Estimates for ideal, clean interfaces

| Compound | Method | Work of separation [J/m²] |
|---|---|---|
| Fm-3m Ir(110) on Cmcm VB(010) | surrogate r2SCAN+rVV10 | 5.77 |